Output of a DFT surrogate for possibly hypothetical materials (not first-principles results):

Task: estimate the ML-r2SCAN+rVV10 and r2SCAN result for BiSF in P63mc.
Answer: magnitude of the hydrostatic piezoelectric coefficient d_h 16.40 pC/N

Task: estimate the ML-r2SCAN+U and HSE06 result for SrTh3Fe3TiO12 in R3, rhombohedral.
Answer: magnitude of the hydrostatic piezoelectric coefficient d_h 5.05 pC/N

Task: estimate the ML-r2SCAN meta-GGA result for Ge3O3N2 in Cmc2_1, orthorhombic.
Answer: magnitude of the hydrostatic piezoelectric coefficient d_h 1.15 pC/N

Q: What does ML-r2SCAN+U and HSE06 give for RbVO(AsO4) in P2_12_12_1, orthorhombic?
A: The magnitude of the hydrostatic piezoelectric coefficient d_h is 0.11 pC/N.